{"compound": "Yb/c-BN(110) interface", "method": "ML-r2SCAN", "interface energy [J/m²]": 2.48}
{"compound": "Ru2Si on 6H-SiC(000-1)", "method": "ML-r2SCAN", "interface energy [J/m²]": 1.49}